Surrogate-model predictions

alpha-Al2O3, iron at an aluminum site next to gallium replacing an aluminum atom | ML-HSE06 | binding energy of the complex formed via Fe_Al(+1) + Ga_Al(0) → Fe_Al–Ga_Al(+1): 0.05 eV